Machine-learning estimates for known or invented materials (not first-principles results):

Calculations on tetragonal Ga14Ge (gallium germanide) (No. 136) with ML-r²SCAN yield a predicted bandgap energy of 0.00 eV. Calculations on the (20-21) surface of hexagonal Ga2Si (gallium silicide) (No. 194) with ML-r²SCAN yield a surface energy γ of 0.49 J/m2. Calculations on the (10-10) surface of hexagonal Ti3FeNi12 intermetallic (No. 187) with ML-r²SCAN yield a surface energy γ of 2.49 J/m2. With ML-r²SCAN, we obtain for Ca2Rh4InSn3 (P-4m2) an E_f of -0.63 eV/atom.